Surrogate-model predictions for materials that may not exist (not calculations):

ML-r2SCAN+rVV10 run on Fm-3m Ag(110) on I-42d CuInSe2(110) (remark: this method failed a lab check) finished: work of separation per unit area = 1.10 J m-2